Estimated by a model fitted to DFT

According to ML-estimated r2SCAN meta-GGA, Lu migration by the interstitial mechanism in GaAs (F-43m) (zinc-blende, charge +1) has a migration barrier of 1.61 eV.

According to ML-HSE06 hybrid DFT, the complex formed by vanadium in an interstitial position and Si incorporated on the In sublattice in indium gallium zinc oxide (P2/m, #10) (an ordered alloy) (remark: shallow levels aren't counted) has a (3+/2+) charge transition level above the VBM of 2.09 eV.

At the estimated HSE06 hybrid DFT level, vacancy-mediated Ni diffusion on the Ga sublattice in gallium sesquioxide (C2/m, #12) (β-phase, q=-2) shows a migration barrier of 2.4 eV.

At the ML-estimated HSE06 hybrid DFT level, the complex formed by Ni in an interstitial position and Al incorporated on the Ge sublattice (Ni_{i}–Al_{Ge}) in rutile germanium(IV) oxide shows a pairing energy (positive means attraction) for Al_{Ge} (q = -1) + Ni_{i} (q = +1) ⇌ (Al_{Ge}–Ni_{i}) (q = 0) of 0.61 eV.

At the estimated HSE06 hybrid DFT level, a vacancy of N next to interstitial Be in wurtzite GaN (P63mc) (remark: shallow levels aren't counted) shows a (3+/+) charge transition level above the VBM of 1.56 eV.

According to surrogate HSE06 hybrid DFT, the complex formed by F in an interstitial position and Ba incorporated on the B sublattice (F_{i}–Ba_{B}) in boron nitride (F-43m, #216) has a pairing energy (positive means attraction) for neutral defects of 2.74 eV.

At the surrogate HSE06 hybrid DFT level, the complex formed by H in an interstitial position and Be incorporated on the Zr sublattice (H_{i}–Be_{Zr}) in baddeleyite (zirconium(IV) oxide) shows a pairing energy (positive means attraction) for Be_{Zr} (q = -2) + H_{i} (q = -1) ⇌ (Be_{Zr}–H_{i}) (q = -3) of 0.06 eV.

According to ML-HSE06 hybrid DFT, the complex formed by Ni in an interstitial position and C in an interstitial position (Ni_{i}–C_{i}) in theta-aluminum(III) oxide (C2/m, #12) (remark: shallow levels aren't counted) has a (4+/3+) charge transition level above the VBM of 0.67 eV.

At the ML-estimated HSE06 hybrid DFT level, F on O's site next to Ga on Sr's site in tetragonal SrTiO3 (I4/mcm) shows a pairing energy (positive means attraction) for F_{O} (q = +1) + Ga_{Sr} (q = +1) ⇌ (F_{O}–Ga_{Sr}) (q = +2) of 0.04 eV.

At the surrogate r2SCAN meta-GGA level, vacancy-mediated vanadium diffusion on the N sublattice in titanium(III) nitride shows a migration barrier of 4.1 eV.

According to ML-estimated HSE06 hybrid DFT, Ag on Si's site next to interstitial Cr in diamond cubic Si (Fd-3m) (remark: shallow levels aren't counted) has a (+/0) charge transition level below the CBM of 0.73 eV.

According to ML-estimated HSE06 hybrid DFT, Lu on Hf's site next to a vacancy of O in HfO2 (Pca21) has a pairing energy (positive means attraction) for Lu_{Hf} (q = -1) + V_{O} (q = -2) ⇌ (Lu_{Hf}–V_{O}) (q = -3) of -0.13 eV.

At the surrogate HSE06 hybrid DFT level, Ge on Si's site next to Na on Si's site in alpha-quartz SiO2 (P3221) shows a pairing energy (positive means attraction) for neutral defects of 0.54 eV.

At the surrogate HSE06 hybrid DFT level, Lu_{i} migration in disilicon dinitride oxide (Cmc2_1, #36) (orthorhombic, q=+3) shows a migration barrier of 1.39 eV.

According to ML-HSE06 hybrid DFT, the complex formed by Cu incorporated on the Be sublattice and B incorporated on the Be sublattice (Cu_{Be}–B_{Be}) in bromellite (beryllium monoxide) has a pairing energy (positive means attraction) for neutral defects of 5.16 eV.

At the estimated HSE06 hybrid DFT level, Bi on C's site next to vanadium (V, which isn't a vacancy) on Si's site in 4H-SiC (P63mc) (remark: shallow levels aren't counted) shows a (0/-) charge transition level above the VBM of 2.9 eV.